Surrogate-model predictions

| compound | functional | remark | W_sep [J/m²] |
|---|---|---|---|
| CsCl-type thallium chloride (110) covered by cubic hafnium dodecaboride (110) | estimated r2SCAN+rVV10 | this method failed a lab check: work of separation | 1.18 |